crystal & space group & system & functional & surface energy γ [J/m^2] \\
\hline
ZnAlSiAs3 & C2221 & (001) surface & ML-r²SCAN & 0.86 \\